formula; space group; case; functional; result
rhombohedral GeP2Se4; R3m; -; ML-r2SCAN+rVV10; isotropic average of the lattice thermal conductivity tensor at 300 K without isotopic disorder (phonon Boltzmann equation, r2SCAN meta-GGA) 1.53 W m⁻¹ K⁻¹
Ge2BP; I-42d; at 300 K; ML-r2SCAN; isotope-pure lattice thermal conductivity (LTC) 103 W m⁻¹ K⁻¹
Ti6V3Bi2SO23; C2/m; at 300 K; ML-r2SCAN+U; isotope-pure lattice thermal conductivity (LTC) 2.18 W m⁻¹ K⁻¹
trigonal Ca2OF2; P-31m; at a temperature of 300 K; ML-r2SCAN; isotope-pure lattice thermal conductivity (LTC) 6.8 W m⁻¹ K⁻¹
orthorhombic K2LiNb3O9 (potassium lithium niobium oxide); Cmcm; -; ML-r2SCAN; isotropic average of the lattice thermal conductivity tensor at 300 K without isotopic disorder (phonon Boltzmann equation, r2SCAN meta-GGA) 2.82 W m⁻¹ K⁻¹
cubic Ra2ScPaO6 (radium scandium protactinium oxide); Fm-3m; at a temperature of 300 K; ML-r2SCAN; isotope-pure lattice thermal conductivity (LTC) 5.3 W m⁻¹ K⁻¹
rhombohedral AlAuN2 (aluminum gold nitride); R3; at a temperature of 300 K; ML-r2SCAN; isotope-pure lattice thermal conductivity (LTC) 33 W m⁻¹ K⁻¹
In7AlP8; F-43m; -; ML-r2SCAN; isotropic average of the lattice thermal conductivity tensor at 300 K without isotopic disorder (phonon Boltzmann equation, r2SCAN meta-GGA) 37 W m⁻¹ K⁻¹
K2GeSn3P6; C2; temperature: 300; ML-r2SCAN; isotropic average of the lattice thermal conductivity tensor at 300 K without isotopic disorder (phonon Boltzmann equation, r2SCAN meta-GGA) 1.01 W m⁻¹ K⁻¹
triclinic ordered Mo0.75W0.25O3; P-1; -; ML-r2SCAN; isotropic average of the lattice thermal conductivity tensor at 300 K without isotopic disorder (phonon Boltzmann equation, r2SCAN meta-GGA) 4.7 W m⁻¹ K⁻¹
orthorhombic MgBe3Te4 (magnesium beryllium telluride); Amm2; at a temperature of 300 K; ML-r2SCAN+rVV10; isotope-pure lattice thermal conductivity (LTC) 21.7 W m⁻¹ K⁻¹
KMnCrS4; P4122; at 300 K; ML-r2SCAN+U; isotope-pure lattice thermal conductivity (LTC) 4.6 W m⁻¹ K⁻¹